Rough figures, taken from calculations and perturbed at random

formula	case	method	binding energy for Ta_Hf(-1) + Zr_Hf(0) → Ta_Hf–Zr_Hf(-1) [eV]
monoclinic HfO2	Ta_Hf substitutional defect directly beside substitutional Zr on the Hf site	approximate HSE06	0.31